Surrogate-model predictions

ML-predicted HSE06 run on ZnS (space group F-43m), 0 state of Cu_i, zinc-blende finished: migration barrier = 0.41 eV
ML-r2SCAN run on CdTe (space group F-43m), diffusing Ba interstitials [+2], zinc-blende finished: migration barrier = 1.08 eV
ML-predicted HSE06 run on YOF (space group R-3m), La_int^+3, rhombohedral finished: migration energy = 2.33 eV
surrogate HSE06 run on rutile SnO2, -3 state of As_Sn + V_Sn complex finished: diffusion barrier = 2.74 eV
ML-HSE06 run on In2O3 (space group Ia-3), C interstitial in charge state 0, bixbyite finished: hopping barrier for long-range diffusion = 2.28 eV
ML-HSE06 run on BeO, Sb on interstitial sites carrying total charge +5, wurtzite finished: migration energy = 4.15 eV
estimated HSE06 run on BAs (space group F-43m), Be migration by the vacancy mechanism, zinc-blende, on B's site, paired with a vacancy of B, charge -2 finished: rate-limiting migration barrier = 3.33 eV
surrogate r2SCAN run on Al2O3 (space group C2/m), F on interstitial sites [+1], θ-phase finished: rate-limiting migration barrier = 1.21 eV
ML-predicted r2SCAN run on 3C-SiC, Fe_Si–V_Si pair in charge state +3 finished: migration barrier = 5.27 eV
ML-estimated HSE06 run on rutile GeO2, diffusing Fe interstitials carrying total charge +2 finished: diffusion barrier = 0.8 eV
ML-HSE06 run on HfSiO4 (space group I41/amd), Ar migration by the interstitial mechanism, zircon-type, charge 0 finished: migration barrier = 0.16 eV
estimated r2SCAN run on HfO2 (space group Pca21), Sr migration by the interstitial mechanism, polar orthorhombic, charge +2 finished: migration barrier = 2.05 eV
ML-predicted r2SCAN run on AlN, -2 state of the Ge interstitial, wurtzite finished: migration barrier = 1.36 eV
ML-r2SCAN run on BN (space group F-43m), diffusing Ge interstitials carrying total charge +1, zinc-blende finished: migration energy = 1.96 eV
ML-predicted r2SCAN run on germanium, Pd_Ge bound to a nearest-neighbour Ge vacancy, q = 0 finished: migration barrier = 0.93 eV
estimated r2SCAN run on WS2 (space group P63/mmc), Cl migration by the interstitial mechanism, bulk 2H, charge +1 finished: energy barrier for diffusion (excluding formation) = 0.89 eV